Within ML-PBEsol, orthorhombic Os1 Pt1 Y3 [#63] is found to have a bulk modulus of 92 GPa.
the rhombohedral Ba2NF (0001)/cubic CsPbF3 (100) interface was studied in ML-r2SCAN+rVV10 (remark: this method failed a lab check), where its work of separation equals 0.75 J/m².
a hexagonal Hf (10-11) contact to cubic CdSe (110) was studied in ML-r2SCAN+rVV10 with HSE06 band edges (remark: this method failed a lab check), where its electron barrier equals -0.40 eV.
Within ML-r2SCAN, Ru3Pt on Al2O3 (remark: a learned potential made the glass; this method failed a lab check) is found to have an effective work function of 4.79 eV.
Within ML-r2SCAN, K4TiBi2S14 [R-3] is found to have a shear modulus of 10.4 GPa.
the 4H-SiC (0001)/SrGe interface was studied in ML-r2SCAN with HSE06 band edges (remark: this method failed a lab check), where its electron barrier equals 0.73 eV.
Within ML-HSE06, non-crystalline As50Ge11Se25Te14 (remark: a learned potential made the glass) is found to have a predicted gap without tail states of 1.72 eV.
Fm-3m Mg2Sn(111) on Pn-3m Ag2O(100) was studied in ML-r2SCAN+rVV10 with HSE06 band edges, where its valence offset (film less substrate) equals 1.27 eV.